Machine-learning estimates, not calculations

According to ML-estimated hybrid DFT (HSE06), a defect pair of W at the Sr position and Sc at the Sr position (W_Sr–Sc_Sr) in antiferrodistortive strontium titanate has a binding energy for (Sc_Sr-W_Sr) (q = -1) from Sc_Sr (q = 0) + W_Sr (q = -1) (positive if bound) of 0.18 eV.
According to ML-estimated hybrid DFT (HSE06), a defect pair of Ta at the Mo position and Ta at the Mo position (Ta_Mo–Ta_Mo) in molybdenite (molybdenum disulfide) [P63/mmc] has a binding energy for Fermi level in the middle of the gap (positive if bound) of -0.54 eV.
According to surrogate hybrid DFT (HSE06), a defect pair of Cu in an interstitial position and Ga at the O position (Cu_i–Ga_O) in rutile tin dioxide [P42/mnm] has a binding energy for Fermi level at the valence band maximum (positive if bound) of -2.62 eV.
According to estimated hybrid DFT (HSE06), a defect pair of Ag at the Si position and Ag at the Si position (Ag_Si–Ag_Si) in alpha-quartz silica has a binding energy for (Ag_Si-Ag_Si) (q = 0) from Ag_Si (q = 0) + Ag_Si (q = 0) (positive if bound) of 1.96 eV.
At the ML-predicted hybrid DFT (HSE06) level, a defect pair of Re at the Hf position and N at the O position (Re_Hf–N_O) in HZO [Pc] (long-range-ordered alloy) shows a binding energy for (N_O-Re_Hf) (q = -3) from N_O (q = -1) + Re_Hf (q = -2) (positive if bound) of -0.13 eV.
At the surrogate hybrid DFT (HSE06) level, a defect pair of Co in an interstitial position and a native Al interstitial (Co_i–Al_i) in theta-alumina shows a binding energy for neutral pair from neutral constituents (positive if bound) of 1.98 eV.
At the ML-predicted hybrid DFT (HSE06) level, a defect pair of Se at the O position and Ca at the Si position (Se_O–Ca_Si) in sinoite (disilicon dinitride oxide) shows a binding energy for (Ca_Si-Se_O) (q = -1) from Ca_Si (q = -1) + Se_O (q = 0) (positive if bound) of 1.7 eV.
According to surrogate hybrid DFT (HSE06), Nb on Ga's site next to a vacancy of Ga in zinc-blende GaAs [F-43m] has a binding energy for (Nb_Ga-v_Ga) (q = -2) from Nb_Ga (q = +1) + v_Ga (q = -3) (positive if bound) of 1.1 eV.
According to surrogate hybrid DFT (HSE06), a defect pair of Mn in an interstitial position and Sn at the Si position (Mn_i–Sn_Si) in beta-silicon nitride has a binding energy for (Sn_Si-Mn_i) (q = +2) from Sn_Si (q = 0) + Mn_i (q = +2) (positive if bound) of 0.21 eV.
At the ML-estimated hybrid DFT (HSE06) level, a defect pair of Fe in an interstitial position and a vacancy (Fe_i–v_Si) in silicon shows a binding energy for (v_Si-Fe_i) (q = -2) from v_Si (q = -2) + Fe_i (q = 0) (positive if bound) of 1.92 eV.
According to ML-predicted hybrid DFT (HSE06), a defect pair of Si at the B position and O at the As position (Si_B–O_As) in cubic boron arsenide [F-43m] has a binding energy for neutral pair from neutral constituents (positive if bound) of 2.23 eV.
According to ML-estimated hybrid DFT (HSE06), Al on Hf's site next to a vacancy of Hf in monoclinic HfO2 [P21/c] has a binding energy for Fermi level in the middle of the gap (positive if bound) of -0.01 eV.
According to ML-predicted hybrid DFT (HSE06), a defect pair of La at the Y position and Fe at the Y position (La_Y–Fe_Y) in cubic yttrium oxide [Ia-3] has a binding energy for (Fe_Y-La_Y) (q = -2) from Fe_Y (q = -2) + La_Y (q = 0) (positive if bound) of 0.21 eV.
At the ML-estimated hybrid DFT (HSE06) level, a pair made of W incorporated on the In sublattice and K incorporated on the Zn sublattice in InGaZnO4 [P2/m] (an ordered alloy) shows a binding energy for (K_Zn-W_In) (q = 0) from K_Zn (q = -1) + W_In (q = +1) (positive if bound) of 0.39 eV.
According to ML-hybrid DFT (HSE06), a defect pair of vanadium at the Si position and Pt at the C position in 4H-silicon carbide has a binding energy for neutral pair from neutral constituents (positive if bound) of 1.59 eV.
According to ML-estimated hybrid DFT (HSE06), a defect pair of N in an interstitial position and Cl at the O position (N_i–Cl_O) in cuprite (cuprous oxide) has a binding energy for (Cl_O-N_i) (q = +1) from Cl_O (q = +1) + N_i (q = 0) (positive if bound) of -0.06 eV.